Estimated by a model fitted to DFT

estimated HSE06 run on monoclinic HfO₂, Coᵢ-La(Hf) complex finished: association energy (positive means attraction) for Fermi energy at mid-gap = 0.66 eV
ML-predicted HSE06 run on 4H-SiC in P6₃mc, no. 186, O(Si)-Au(C) complex finished: association energy (positive means attraction) for neutral defects = 3.18 eV
ML-predicted HSE06 run on Si, Cuᵢ-Pt(Si) complex finished: association energy (positive means attraction) for neutral defects = 1.04 eV